These calculated values have been blurred a little, so none is exact

approximate HSE06 gives C on O's site next to La on Zr's site in Hf0.5Zr0.5O2 in hafnia's polar orthorhombic form, with Hf and Zr in alternate (001) planes a charge-conserving binding energy for C_O(+2) + La_Zr(-1) → C_O–La_Zr(+1) of 0.79 eV.